Machine-learning estimates for known or invented materials (not first-principles results):

Calculations on the point defect Fᵢ in ordered In₀.₅Al₀.₅N (space group Pmc2₁) with an ML model of the study of a defect (r2SCAN, against HSE06's band edges) (remark: further charges may be stable) yield a formation energy of the defect with the Fermi level at mid-gap, under growth conditions that favour it of 3.23 eV. Calculations on the point defect Al_Gd in Gd₈Lu₇RhO₂₄ (space group P1̄) with an ML model of the study of a defect (r2SCAN, against HSE06's band edges) (remark: further charges may be stable) yield a formation energy of the defect with the Fermi level at mid-gap, under growth conditions that favour it of 1.84 eV. Calculations on the point defect Al_Ti in ordered Ba₀.₇₅Sr₀.₂₅TiO₃ (space group I4mm) with an ML model of the study of a defect (r2SCAN, against HSE06's band edges, with one trapped carrier's self-interaction removed) (remark: further charges may be stable) yield a formation energy of the defect with the Fermi level at mid-gap, under growth conditions that favour it of 0.12 eV. With an ML model of the study of a defect (r2SCAN, against HSE06's band edges, with one trapped carrier's self-interaction removed), we obtain for the point defect Bi_S in CaS (space group F4̄3m) (remark: further charges may be stable) a formation energy of the defect with the Fermi level at mid-gap, under growth conditions that favour it of 1.91 eV. With an ML model of the study of a defect (r2SCAN+rVV10, against HSE06's band edges, with one trapped carrier's self-interaction removed), we obtain for the point defect Niᵢ in LiHgCl₃ (space group Pnma) (remark: further charges may be stable) a formation energy of the defect with the Fermi level at mid-gap, under growth conditions that favour it of 0.79 eV. Calculations on the point defect Ni_Li in Li₃SbO₄ (space group P2/c) (at the allowed chemical potentials that minimize its formation energy) with ML-r2SCAN with HSE06 band edges (remark: further charges may be stable) yield a defect formation energy E^f for a mid-gap Fermi level of -0.04 eV. With ML-r2SCAN with HSE06 band edges, we obtain for O vacancy in Al2InGaO6 (space group P21/c) (in the growth that favours it most) (remark: further charges may be stable) a defect formation energy E^f for a mid-gap Fermi level of 0.78 eV. With ML-r2SCAN with HSE06 band edges, we obtain for the point defect Fᵢ in PoF₄ (space group Fdd2) (at the allowed chemical potentials that minimize its formation energy) (remark: further charges may be stable) a defect formation energy E^f for a mid-gap Fermi level of 0.32 eV. Calculations on Zr on La's site in LaTa3O9 (space group Pnma) (in the growth that favours it most) with ML-r2SCAN with HSE06 band edges (remark: further charges may be stable) yield a defect formation energy E^f for a mid-gap Fermi level of -0.01 eV. Calculations on Gd on Ge's site in SrCa3Ge2 (space group Pmc21) (in the growth that favours it most) with ML-r2SCAN with HSE06 band edges (remark: further charges may be stable) yield a defect formation energy E^f for a mid-gap Fermi level of 2.11 eV. Calculations on the point defect V_O in CrSn₈Se₇O₈ (space group R3̄) (at the allowed chemical potentials that minimize its formation energy) with ML-r2SCAN+rVV10 with HSE06 band edges (remark: further charges may be stable) yield a defect formation energy E^f for a mid-gap Fermi level of 1.04 eV. With ML-r2SCAN+rVV10 with HSE06 band edges, we obtain for the point defect Ho_Th in ThNI (space group P4/nmm) (at the allowed chemical potentials that minimize its formation energy) (remark: further charges may be stable) a defect formation energy E^f for a mid-gap Fermi level of 0.32 eV. Calculations on the point defect Sr_Ag in AgCd₂GaS₄ (space group I4̄2m) (at the allowed chemical potentials that minimize its formation energy) with ML-r2SCAN with HSE06 band edges (remark: further charges may be stable) yield a defect formation energy E^f for a mid-gap Fermi level of 1.06 eV. With ML-r2SCAN with HSE06 band edges, we obtain for the point defect V_Tl in Tl₂SrTe₂ (space group P4/nmm) (at the allowed chemical potentials that minimize its formation energy) (remark: further charges may be stable) a defect formation energy E^f for a mid-gap Fermi level of -0.17 eV. With ML-r2SCAN+rVV10 with HSE06 band edges, we obtain for the point defect Znᵢ in ZnSiAs₂ (space group I2₁2₁2₁) (at the allowed chemical potentials that minimize its formation energy) (remark: further charges may be stable) a defect formation energy E^f for a mid-gap Fermi level of 2.69 eV. With ML-r2SCAN with HSE06 band edges, we obtain for Mo vacancy in MoO2Cl2 (space group Fmm2) (in the growth that favours it most) (remark: further charges may be stable) a defect formation energy E^f for a mid-gap Fermi level of 5.92 eV. With ML-r2SCAN+rVV10 with HSE06 band edges, we obtain for the point defect Pd_In in AgInTeSe (space group Cc) (at the allowed chemical potentials that minimize its formation energy) (remark: further charges may be stable) a defect formation energy E^f for a mid-gap Fermi level of 1.83 eV. With an ML model of the study of a defect (r2SCAN, against HSE06's band edges), we obtain for the point defect Liᵢ in ordered Ga₀.₂₅Al₀.₇₅N (space group Pmn2₁) (remark: further charges may be stable) a formation energy of the defect with the Fermi level at mid-gap, under growth conditions that favour it of 1.48 eV. Calculations on N on O's site in SrZn2O3 (space group Immm) (in the growth that favours it most) with ML-r2SCAN with HSE06 band edges (remark: further charges may be stable) yield a defect formation energy E^f for a mid-gap Fermi level of 2.21 eV. Calculations on the point defect Pr_Sr in SrMgF₄ (space group Cmc2₁) (at the allowed chemical potentials that minimize its formation energy) with ML-r2SCAN with HSE06 band edges (remark: further charges may be stable) yield a defect formation energy E^f for a mid-gap Fermi level of -2.43 eV. With ML-r2SCAN+rVV10 with HSE06 band edges, we obtain for the point defect V_Te in ordered Cd₀.₂Zn₀.₈Te₀.₈S₀.₂ (space group Imm2) (at the allowed chemical potentials that minimize its formation energy) (remark: further charges may be stable) a defect formation energy E^f for a mid-gap Fermi level of 1.93 eV. With ML-r2SCAN with HSE06 band edges, we obtain for the point defect Ni_Lu in LuGdO₃ (space group Pnma) (at the allowed chemical potentials that minimize its formation energy) (remark: further charges may be stable) a defect formation energy E^f for a mid-gap Fermi level of 0.10 eV. Calculations on the point defect Cl_O in ordered Hf₀.₂₅Zr₀.₇₅O₂ (space group I4̄2m) (at the allowed chemical potentials that minimize its formation energy) with ML-r2SCAN with HSE06 band edges (remark: further charges may be stable) yield a defect formation energy E^f for a mid-gap Fermi level of 0.84 eV. With ML-r2SCAN with HSE06 band edges, we obtain for W on Ta's site in GaTaO4 (space group P2/c) (in the growth that favours it most) (remark: further charges may be stable) a defect formation energy E^f for a mid-gap Fermi level of -0.48 eV. Calculations on the point defect Hᵢ in ordered CuIn₀.₅Al₀.₅Te₂ (space group I4̄2m) (at the allowed chemical potentials that minimize its formation energy) with ML-r2SCAN+rVV10 with HSE06 band edges (remark: further charges may be stable) yield a defect formation energy E^f for a mid-gap Fermi level of 1.81 eV. With ML-r2SCAN with HSE06 band edges, we obtain for the point defect Hᵢ in SrSi₄O₉ (space group P321) (at the allowed chemical potentials that minimize its formation energy) (remark: further charges may be stable) a defect formation energy E^f for a mid-gap Fermi level of 1.37 eV. Calculations on the point defect B_C in C₂S₂F₄ (space group Pbca) with an ML model of the study of a defect (r2SCAN+rVV10, against HSE06's band edges) (remark: further charges may be stable) yield a formation energy of the defect with the Fermi level at mid-gap, under growth conditions that favour it of 1.66 eV. Calculations on the point defect Be_Al in Al₂CS (space group I4̄2d) with an ML model of the study of a defect (r2SCAN, against HSE06's band edges, with one trapped carrier's self-interaction removed) (remark: further charges may be stable) yield a formation energy of the defect with the Fermi level at mid-gap, under growth conditions that favour it of 2.02 eV. Calculations on Zn on Cd's site in FeCdSe2 (space group P3m1) (in the growth that favours it most) with ML-r2SCAN+rVV10 with HSE06 band edges (remark: further charges may be stable) yield a defect formation energy E^f for a mid-gap Fermi level of 0.07 eV. With an ML model of the study of a defect (r2SCAN, against HSE06's band edges), we obtain for the point defect Clᵢ in TeO₂ (space group P2₁2₁2₁) (remark: further charges may be stable) a formation energy of the defect with the Fermi level at mid-gap, under growth conditions that favour it of 1.96 eV. With ML-r2SCAN+rVV10 with HSE06 band edges, we obtain for the point defect V_Se in HoHSe (space group P6̄m2) (at the allowed chemical potentials that minimize its formation energy) (remark: further charges may be stable) a defect formation energy E^f for a mid-gap Fermi level of 1.34 eV.